Surrogate-model predictions

Within estimated r²SCAN+rVV10, Cmcm V2B3(111) on P63/mmc Sm(0001) is found to have an ideal work of separation of 3.32 J m-2.
Ti4O5(100) on top of Zr5Si3(0001) was studied in estimated r²SCAN+rVV10, where its ideal work of separation equals 2.76 J m-2.
Within estimated r²SCAN+rVV10, P63/mmc RhTe(10-11) on R-3m NaHoS2(10-11) (remark: this method failed a lab check: work of separation) is found to have an ideal work of separation of 1.1 J m-2.
Within estimated r²SCAN+rVV10, P42/mnm IrO2(100) on Fm-3m TiC(100) is found to have an ideal work of separation of 3.04 J m-2.
P4/mbm V3B2(201) on Pm-3m ZrIr3(100) was studied in estimated r²SCAN+rVV10, where its ideal work of separation equals 5.83 J m-2.
Within estimated r²SCAN+rVV10, R-3m As(0001) on P-3m1 SnSe2(0001) (remark: this method failed a lab check: work of separation) is found to have an ideal work of separation of 0.39 J m-2.
Within estimated r²SCAN+rVV10, Pm-3m TaIr3(110) on P-3m1 TiTe2(0001) is found to have an ideal work of separation of 1.96 J m-2.
Within estimated r²SCAN+rVV10, the LaInO3(001)/Hf(0001) interface (remark: this method failed a lab check: a work of adhesion's change between two substrates) is found to have an ideal work of separation of 3.93 J m-2.
Pnma TiSi(110) on P21/m ZrS3(001) was studied in estimated r²SCAN+rVV10 (remark: this method failed a lab check: work of separation), where its ideal work of separation equals 1.88 J m-2.
Within estimated r²SCAN+rVV10, SrSn(010) on top of K2PtS2(001) (remark: this method failed a lab check: work of separation) is found to have an ideal work of separation of 0.41 J m-2.
Within estimated r²SCAN+rVV10, Cu(110) on top of Pt2Te3(0001) is found to have an ideal work of separation of 1.4 J m-2.
Within estimated r²SCAN+rVV10, TiRe(110) on top of Ca4P2O(001) (remark: this method failed a lab check: work of separation) is found to have an ideal work of separation of 1.83 J m-2.
Within estimated r²SCAN+rVV10, Rh(111) on NiGe(011) (MnP structure) (remark: this method has passed no lab check, and failed one on pairs that react) is found to have an ideal work of separation of 3.35 J m-2.
Si(100) on top of ZrS2(0001) was studied in estimated r²SCAN+rVV10, where its ideal work of separation equals 0.61 J m-2.
Within estimated r²SCAN+rVV10, Dy(10-10) on top of PdGe(101) is found to have an ideal work of separation of 3.16 J m-2.
LaZn(111) on top of WN(10-10) was studied in estimated r²SCAN+rVV10, where its ideal work of separation equals 2.26 J m-2.
Fm-3m Ac(110) on R3m KNO3(11-20) was studied in estimated r²SCAN+rVV10 (remark: this method failed a lab check: work of separation), where its ideal work of separation equals 1.09 J m-2.
Cmcm CaAg(001) on Fd-3m ZrW2(100) was studied in estimated r²SCAN+rVV10, where its ideal work of separation equals 2.53 J m-2.
WN(10-10) on top of VB(010) was studied in estimated r²SCAN+rVV10, where its ideal work of separation equals 5.23 J m-2.
SrPd2(111) on top of NbSe2(0001) was studied in estimated r²SCAN+rVV10, where its ideal work of separation equals 1.71 J m-2.
Within estimated r²SCAN+rVV10, the Ca-terminated CaSnO3(010)/Bi(0001) interface (remark: this method failed a lab check: a work of adhesion's change between two substrates) is found to have an ideal work of separation of 0.36 J m-2.
Pnnm InS(100) on R-3m Ba3Nb2O8(01-12) was studied in estimated r²SCAN+rVV10, where its ideal work of separation equals 0.51 J m-2.
Within estimated r²SCAN+rVV10, CoGe(110) on top of PtSn(10-10) is found to have an ideal work of separation of 1.89 J m-2.
Within estimated r²SCAN+rVV10, LuPd(100) on top of MgWO4(010) (remark: this method failed a lab check: work of separation) is found to have an ideal work of separation of 2.42 J m-2.
LaZn5(10-10) on top of Cr5B3(001) was studied in estimated r²SCAN+rVV10, where its ideal work of separation equals 3.77 J m-2.
Within estimated r²SCAN+rVV10, SrHg(100) on top of ScSb(100) is found to have an ideal work of separation of 1.23 J m-2.
Within estimated r²SCAN+rVV10, Pm-3m ThRh3(110) on I4/mcm Ta2Ni(110) is found to have an ideal work of separation of 5.82 J m-2.
Within estimated r²SCAN+rVV10, MnF2(100) on top of Ba3P14(010) is found to have an ideal work of separation of 0.47 J m-2.
Fm-3m Pt(111) on P4/mbm Hf3Si2(110) was studied in estimated r²SCAN+rVV10, where its ideal work of separation equals 6.32 J m-2.
Pt(111) on top of Sc2C(01-11) was studied in estimated r²SCAN+rVV10, where its ideal work of separation equals 4.33 J m-2.
Fm-3m Cs2ZrCl6(100) on Pnma P2O5(100) was studied in estimated r²SCAN+rVV10, where its ideal work of separation equals 0.17 J m-2.
Tl2O(0001) on top of MgI2(0001) was studied in estimated r²SCAN+rVV10, where its ideal work of separation equals 0.22 J m-2.